Surrogate-model predictions

Compound; Symmetry; Case; Theory; Remark; Result
GaN (gallium(III) nitride); -; vanadium interstitial paired with a substitutional carbon impurity at the nitrogen site; estimated HSE06; -; pair binding energy for neutral defects (positive = bound) 3.21 eV
3C-silicon carbide; No. 216; interstitial zinc (Zn_{i}) diffusion, neutral; ML-predicted r2SCAN; -; migration barrier 1.52 eV
Si (silicon); -; manganese–silver complex (Mn_{i}–Ag_{Si}); surrogate HSE06; -; pair binding energy for neutral defects (positive = bound) 2.03 eV
sapphire (aluminum oxide); -; hydrogen–copper complex (H_{i}–Cu_{i}); surrogate HSE06; shallow levels aren't counted; (0/−2) defect level above the top of the valence band 7.71 eV
monoclinic hafnia; No. 14; nitrogen–lanthanum complex (N_{i}–La_{Hf}); surrogate HSE06; -; pair binding energy for neutral defects (positive = bound) 2.55 eV
HfZrO4 (HZO); No. 7; tungsten–strontium complex (W_{Zr}–Sr_{Hf}), chemically ordered alloy; ML-predicted HSE06; -; pair binding energy for (Sr_{Hf}-W_{Zr})[−2] from Sr_{Hf}[−2] + W_{Zr}[0] (positive = bound) 0.18 eV
baddeleyite (zirconium dioxide); -; nickel–germanium complex (Ni_{Zr}–Ge_{Zr}); ML-predicted HSE06; shallow levels aren't counted; (0/−1) defect level above the top of the valence band 1.66 eV
AlN (aluminum nitride); -; zirconium–iron complex (Zr_{Al}–Fe_{Al}); surrogate HSE06; -; pair binding energy for (Fe_{Al}-Zr_{Al})[0] from Fe_{Al}[−1] + Zr_{Al}[+1] (positive = bound) 0.89 eV
cubic boron nitride; -; vacancy–titanium complex (Vac_{B}–Ti_{B}); ML-estimated HSE06; shallow levels aren't counted; (−1/−2) defect level below the bottom of the conduction band 2.87 eV